Estimates, from a fitted model

# ML-estimated band gap E_g [electron volts]; ML-estimated room-temperature thermal conductivity [W/(m K)]
ZnSe0.98O0.02: 2.6, 8.6
Al4Tl9Te9As5P2: 0.73, 0.497
CuIn0.65Al0.35Se2: 1.4, 2.40
Cr0.9Y0.1O: 1.6, 3.65
CsYbHgS3: 2.5, 0.94
LiAsSe1.2S0.8: 1.3, 1.27
Rh0.201Ir0.469Se2: 0.64, 3.02
Ni0.25Cd0.75SiAs2: 0.9, 2.30
BaZnSe2: 2.7, 1.06
Li2CdSnSe3.6S0.4: 2.1, 1.79
Li0.92K0.08F: 12.3, 5.7
Dy2P4S16Se3: 2.3, 1.39
Ag0.25Cu7.75SiSe6: 1.4, 0.76
Bi2W(SrO2)6: 2.9, 1.04
Bi0.35Sb1.65Se2.73S0.27: 1.0, 0.62
Eu3CoIr2O9: 0.9, 4.06
NaBi3O: 0.48, 5.6
Eu3BSeO9 [P63, #173]: 2.7, 3.28
Li0.9K0.1BH4O4: 6.8, 1.57
SnTi2O6: 3.3, 10.4
Y0.297As1.02Bi0.693Ni0.86Co0.11O5: 2.9, 1.91
CoPdF4: 3.5, 4.01
Ta2MgS6: 1.2, 4.65
Al0.05Ga0.95P: 2.3, 36.1